Values estimated by a neural network for real and hypothetical materials

## potassium cesium ruthenium fluoride KCsRuF6 [I-4m2]
ML-r²SCAN shifted to the HSE06 gap results
refractive index at 589 nm (along c): 1.52

## zinc carbide ZnC2 [P4_2/mnm]
ML-r²SCAN shifted to the HSE06 gap results
refractive index at 589 nm (along c): 2.23

## calcium magnesium oxide Ca5MgO6 [C2/m]
ML-r²SCAN shifted to the HSE06 gap results
refractive index at 589 nm (along c): 1.84

## AlAs2CrO6 [R3]
ML-r²SCAN+U shifted to the HSE06 gap results
refractive index at 589 nm (along c): 2.00

## radium calcium arsenide RaCaAs2 [P-62m]
ML-r²SCAN+rVV10 shifted to the HSE06 gap results
refractive index at 589 nm (along c): 4.05

## actinium bismuth tin oxide Ac3BiSn4O14 [R-3m]
ML-r²SCAN shifted to the HSE06 gap results
refractive index at 589 nm (along c): 2.08

## Ac2F2STe [P-3m1]
ML-r²SCAN shifted to the HSE06 gap + spin-orbit coupling results
refractive index at 589 nm (along c): 2.48

## Tl2GeTe2 [R-3m]
ML-r²SCAN+rVV10 shifted to the HSE06 gap results
refractive index at 589 nm (along c): 6.01

## Cs4K2S4Se8Te3 [Pnma]
ML-r²SCAN shifted to the HSE06 gap results
refractive index at 589 nm (along c): 2.92

## H8NbO8S2Si2 [P4bm]
ML-r²SCAN+U+rVV10 shifted to the HSE06 gap results
refractive index at 589 nm (along c): 1.71

## Cl2Co3O2 [Pmma]
ML-r²SCAN+U shifted to the HSE06 gap results
refractive index at 589 nm (along c): 2.01

## sodium manganese aluminum oxide NaMnAlO3 [Cmme]
ML-r²SCAN+U shifted to the HSE06 gap results
refractive index at 589 nm (along c): 1.72